ML-r²SCAN predicts that MnCo₃P₄ (space group Pm) has a bare intraband plasma frequency ħω_p of 2.71 eV.
ML-r²SCAN predicts that Mg2Ni4SAs3 (space group P-4m2) has a bare intraband plasma frequency ħω_p of 3.77 eV.
ML-r²SCAN gives Cr₄Ga₈Si₃ (space group P6̄m2) a bare intraband plasma frequency ħω_p of 2.63 eV.
ML-r²SCAN+rVV10 gives MnAuTe₄ (space group C2/m) a bare intraband plasma frequency ħω_p of 4.43 eV.